BL Mn₂PTe₂ by ML-r2SCAN+rVV10 (remark: this method failed a lab check) → work of separation 0.367 J/m²
BL PtMgP₂Te₆ by ML-r2SCAN+rVV10 (remark: this method failed a lab check) → work of separation 0.295 J/m²
BL Al₂Se₅ by ML-r2SCAN+rVV10 (remark: this method failed a lab check) → work of separation 0.269 J/m²
BL Sr₂FeO₃Br by ML-r2SCAN+rVV10 (remark: this method failed a lab check) → work of separation 0.324 J/m²
bilayer Nb2NiS6 by ML-r2SCAN+rVV10 (remark: this method failed a lab check) → work of separation 0.340 J/m²
BL SbTe₄Cl by ML-r2SCAN+rVV10 (remark: this method failed a lab check) → work of separation 0.307 J/m²
BL RhBr₃ by ML-r2SCAN+rVV10 (remark: this method failed a lab check) → work of separation 0.227 J/m²
BL CaCl₂O₄ by ML-r2SCAN+rVV10 (remark: this method failed a lab check) → work of separation 0.309 J/m²
BL PdSeS by ML-r2SCAN+rVV10 (remark: this method failed a lab check) → work of separation 0.413 J/m²
bilayer ZrOSe by ML-r2SCAN+rVV10 (remark: this method failed a lab check) → work of separation 0.329 J/m²
bilayer CoCdAsBr by ML-r2SCAN+rVV10 (remark: this method failed a lab check) → work of separation 0.308 J/m²
bilayer Pb2NbTe2 by ML-r2SCAN+rVV10 (remark: this method failed a lab check) → work of separation 0.385 J/m²
bilayer ScHF by ML-r2SCAN+rVV10 (remark: this method failed a lab check) → work of separation 0.297 J/m²
BL Lu₃Te₄ by ML-r2SCAN+rVV10 (remark: this method failed a lab check) → work of separation 0.305 J/m²
bilayer PuSe3 by ML-r2SCAN+rVV10 (remark: this method failed a lab check) → work of separation 0.347 J/m²
BL MnPTe₃ by ML-r2SCAN+rVV10 (remark: this method failed a lab check) → work of separation 0.286 J/m²
bilayer HfNI by ML-r2SCAN+rVV10 (remark: this method failed a lab check) → work of separation 0.277 J/m²
BL SnPO₃F by ML-r2SCAN+rVV10 (remark: this method failed a lab check) → work of separation 0.312 J/m²
BL VGa₄O₄F(H₂O)₂ by ML-r2SCAN+rVV10 (remark: this method failed a lab check) → work of separation 0.574 J/m²
BL ZnSO₃(H₂O) by ML-r2SCAN+rVV10 (remark: this method failed a lab check) → work of separation 0.365 J/m²
BL AlGeTe₃ by ML-r2SCAN+rVV10 (remark: this method failed a lab check) → work of separation 0.249 J/m²
bilayer TiTaS4 by ML-r2SCAN+rVV10 (remark: this method failed a lab check) → work of separation 0.339 J/m²
bilayer CrI3 by ML-r2SCAN+rVV10 (remark: this method failed a lab check) → work of separation 0.212 J/m²
BL TiZrSe₄ by ML-r2SCAN+rVV10 (remark: this method failed a lab check) → work of separation 0.308 J/m²
BL Nb₃CoSe₈ by ML-r2SCAN+rVV10 (remark: this method failed a lab check) → work of separation 0.355 J/m²
BL LuOBr by ML-r2SCAN+rVV10 (remark: this method failed a lab check) → work of separation 0.272 J/m²
bilayer CuAs2O4 by ML-r2SCAN+rVV10 (remark: this method failed a lab check) → work of separation 0.299 J/m²
bilayer SiInP2Se6 by ML-r2SCAN+rVV10 (remark: this method failed a lab check) → work of separation 0.254 J/m²
bilayer Mg2Al2S5 by ML-r2SCAN+rVV10 (remark: this method failed a lab check) → work of separation 0.246 J/m²
bilayer VOCl2 by ML-r2SCAN+rVV10 (remark: this method failed a lab check) → work of separation 0.215 J/m²
BL GaO₂ by ML-r2SCAN+rVV10 (remark: this method failed a lab check) → work of separation 0.461 J/m²